According to ML-r2SCAN with HSE06 band edges, the ZnS(110)–Ti₂Ga interface (remark: this method failed a lab check) has a hole barrier of 2.29 eV.

At the ML-r2SCAN with HSE06 band edges level, the Ge(110)–YTe interface (remark: this method failed a lab check) shows a hole barrier of 0.01 eV.